These notes report only estimates from a machine-learned model of what the named methods would give, not calculations or measurements. Some random noise has been added.

Within surrogate r2SCAN, the segregation energy per dopant atom for a single Cl interstitial at the plane of contact between GdSi (FeB type) and SiGe(110) (remark: an idealized interface) comes to about -5.6 eV.
When a single InS3V defect in Si (Fd-3m) is treated with surrogate HSE06, the overall cluster binding energy (all species neutral, positive when more stable than the fully separated parts) is 9.5 eV.
Note on Ba occupying one Si site and H at an interstitial site side by side in SiGe (F-43m): neutral-pair binding energy (positive when the pair is more stable than its separate neutral parts) with surrogate HSE06 is 2.26 eV.
When substitutional Te on the Si site sitting between the Ti3Sb (relaxed from COD 1531827) film and the Si(001) surface (remark: an idealized interface) is treated with surrogate r2SCAN, the segregation energy per atom (most stable interface position minus a position inside the semiconductor) is -1.8 eV.
In the case of a vacancy whose nearest neighbours include three Be in germanium after capturing S at an interstitial site, the incremental binding energy (separate cluster and interstitial minus the combined complex, all neutral) from surrogate HSE06 is 5.4 eV.
Surrogate r2SCAN minimum segregation energy (interface minus semiconductor interior, at the most favourable site) for interstitial C at the boundary between Si(001) and a film of amorphous Ho2Si2O7 (remark: an idealized interface; a learned potential made the glass): -0.2 eV.
Next is the Fe interstitial at the boundary between Si(001) and a film of amorphous Al0.6Nd0.4O1.5 (remark: an idealized interface; a learned potential made the glass), where surrogate r2SCAN puts the energy of segregation (dopant at the optimal interface site minus dopant in the semiconductor) at about -0.3 eV.
With surrogate HSE06, the trap binding energy (last interstitial only, all species neutral, positive if trapped) for one Pt atom in an interstitial position bound to the Sn3V cluster in silicon is about 2.6 eV.
Evaluating the relaxed work of separation (cost per unit area of detaching the film, with the impurity on the more favourable face) for the K(110)/molybdenum disilicide-type WSi2(001) stack with O impurities at 1.1e15 cm⁻² between the layers (remark: this method has passed no lab check, and failed one on pairs that react) with surrogate r2SCAN+rVV10 gives 2.39 J/m².
Within surrogate HSE06, the pairwise binding energy for Zn at a site normally held by Ga as a nearest neighbour of a single Ti interstitial in GaAs (remark: all defects neutral) comes to about 1.8 eV.
Using surrogate r2SCAN, we find that the relaxed adhesion energy (work per area to split the interface, minimized over which surface keeps the impurity) for Rh(001)/Ti2N(111) (anti-rutile structure) with a sheet density of 1.4e15 F atoms per cm² between film and substrate (remark: not checked against measurements) is 0.2 J/m².
Going by surrogate HSE06, the defect-pair binding energy for a single S interstitial in the first coordination shell of an interstitial Pt atom in Si2N2O (remark: all defects neutral) should be 3.56 eV.
Based on surrogate HSE06, the pair binding energy for the Cr_i defect immediately neighbouring the Cu monovacancy in Cu2O (Pn-3m) (remark: all defects neutral) is estimated at about 3.8 eV.
For the segregation energy (final minus initial energy as the dopant leaves the semiconductor interior for the best interface site) of Li at an interstitial site at an interface site in the TaGe2/Si(001) stack (remark: an idealized interface), surrogate r2SCAN yields about -0.60 eV.
The predicted work of separation (relaxed, with the impurity staying on whichever surface gives the lower energy) for the Be(0001)/YB2(10-11) (aluminium diboride structure) junction incorporating 5.1 atoms/nm² of B (remark: this method has passed no lab check, and failed one on pairs that react), using surrogate r2SCAN+rVV10, is 2.25 J/m².
The association energy (energy released on pairing, with all species neutral) for SiGe, ordered as zinc blende (the real alloy is random) containing one Zr atom in place of a host Ge atom and N at an interstitial site as nearest neighbours, according to surrogate HSE06, is about 2.66 eV.
